Machine-learning estimates, not calculations

estimated HSE06 predicts that the nearest-neighbour pair of the Si vacancy and the Li_i defect in 4H-SiC has a fixed-charge binding energy (q = +1) of 1.35 eV.
estimated HSE06 gives a complex of Se substituting for O and a H interstitial in α-quartz SiO2 (remark: shallow levels aren't counted) a position of the +2/+1 level above the VBM of 0.22 eV.
ML-estimated HSE06 gives vanadium migration by the interstitial mechanism in GaP in F-43m (zinc-blende, charge 0) a migration barrier of 1.18 eV.
estimated HSE06 predicts that the C_O-Na_Al complex in alpha-Al2O3 in R-3c (remark: shallow levels aren't counted) has a ε(+5/+4) referenced to the valence band edge of 0.7 eV.